Q: What does ML-r2SCAN meta-GGA give for Mn4Co3Pt [R3m]?
A: The ħω_p is 3.3 eV.